Neural-network predictions for known or invented materials (not simulated directly).

When Y2ScVN4 (yttrium scandium vanadium nitride) (space group P2/m) is calculated with ML-r2SCAN, the ε2^inter(2 eV) is 5.61.
We ran ML-r2SCAN on Y3Mg9Fe2 intermetallic (space group Immm) and found that its ε2^inter(2 eV) is 15.1.
When ordered YPd2Ge1.5Sn0.5 (space group P-4m2) is calculated with ML-r2SCAN, the ε2^inter(2 eV) is 11.8.
We ran ML-r²SCAN+rVV10 on GaBi3Sb4 (gallium bismuth antimonide) (space group Amm2) and found that its ε2^inter(2 eV) is 37.3.
When TaMoRuPt intermetallic (space group Pmmm) is calculated with ML-r2SCAN, the ε2^inter(2 eV) is 32.5.
We ran ML-r2SCAN on La3NiAgRh intermetallic (space group P21/c) and found that its ε2^inter(2 eV) is 19.1.
When Ca3Pd2Ga9 (space group Immm) is calculated with ML-r2SCAN, the ε2^inter(2 eV) is 25.7.
When PdIrAs (palladium iridium arsenide) (space group P4/nmm) is calculated with ML-r2SCAN, the ε2^inter(2 eV) is 24.2.